Surrogate-model predictions

Q: What does ML-predicted r2SCAN+rVV10 give for Fm-3m Cu(100) on Cmcm TaB(001)?
A: The work of separation W$_{sep}$ is 3.71 J m⁻².

Task: estimate the ML-predicted r2SCAN+rVV10 result for Fd$\bar{3}$m Co$_{3}$O$_{4}$(100) on P4/nmm PbClF(001).
Answer: work of separation W$_{sep}$ 0.89 J m⁻²

Q: What does ML-predicted r2SCAN+rVV10 give for P$\bar{6}$m2 WC(11$\bar{2}$0) on P6$_{3}$/mmc Ti$_{3}$Al(0001)?
A: The work of separation W$_{sep}$ is 5.92 J m⁻².

Task: estimate the ML-predicted r2SCAN+rVV10 result for P6$_{3}$/mmc Pr(0001) on Pnma IrSi(101).
Answer: work of separation W$_{sep}$ 3.32 J m⁻²

Q: What does ML-predicted r2SCAN+rVV10 give for I4/mcm Cr$_{5}$B$_{3}$(001) on P$\bar{3}$1m SrSb$_{2}$O$_{6}$(10$\bar{1}$2) (remark: this method failed a lab check: work of separation)?
A: The work of separation W$_{sep}$ is 2.96 J m⁻².

Task: estimate the ML-predicted r2SCAN+rVV10 result for Pnma SrZrO$_{3}$(001) on F$\bar{4}$3m VFeSb(110).
Answer: work of separation W$_{sep}$ 2.17 J m⁻²

Task: estimate the ML-predicted r2SCAN+rVV10 result for molybdenum disilicide-structured MoSi$_{2}$(101) with a CuPd(110) overlayer (remark: this method has passed no lab check, and failed one on pairs that react).
Answer: work of separation W$_{sep}$ 3.94 J m⁻²

Q: What does ML-predicted r2SCAN+rVV10 give for Im$\bar{3}$m Mo(110) on R$\bar{3}$m Al$_{4}$C$_{3}$(0001) (remark: this method failed a lab check: work of separation)?
A: The work of separation W$_{sep}$ is 2.16 J m⁻².

Task: estimate the ML-predicted r2SCAN+rVV10 result for Fm$\bar{3}$m NiSi$_{2}$(110) on P6/mmm TiB$_{2}$(0001).
Answer: work of separation W$_{sep}$ 4.67 J m⁻²

Task: estimate the ML-predicted r2SCAN+rVV10 result for Fd$\bar{3}$m ZrMo$_{2}$(111) on P6$_{3}$22 Ni$_{3}$N(0001).
Answer: work of separation W$_{sep}$ 5.27 J m⁻²

Task: estimate the ML-predicted r2SCAN+rVV10 result for Fm$\bar{3}$m BaO(100) on P$\bar{4}$m2 InGaP$_{2}$(001) [zincblende (100)].
Answer: work of separation W$_{sep}$ 1.3 J m⁻²

Q: What does ML-predicted r2SCAN+rVV10 give for Pm-3n Nb3Sn(110) on Cmc21 Bi2GeO5(100) (remark: this method failed a lab check: work of separation)?
A: The work of separation W$_{sep}$ is 3.66 J m⁻².

Task: estimate the ML-predicted r2SCAN+rVV10 result for P6/mmm VB2(10-11) on Pm-3m LaSn3(111).
Answer: work of separation W$_{sep}$ 1.82 J m⁻²

Q: What does ML-predicted r2SCAN+rVV10 give for C2/m TaAs2(20-1) on Fd-3m Ge(110) (remark: this method failed a lab check: work of separation)?
A: The work of separation W$_{sep}$ is 1.57 J m⁻².

Task: estimate the ML-predicted r2SCAN+rVV10 result for P-3m1 Ag2F(10-10) on Pnma IrSi(011).
Answer: work of separation W$_{sep}$ 2.49 J m⁻²

Q: What does ML-predicted r2SCAN+rVV10 give for C2/c Cu$_{6}$Sn$_{5}$(100) on Fm$\bar{3}$m Ni(110)?
A: The work of separation W$_{sep}$ is 3.29 J m⁻².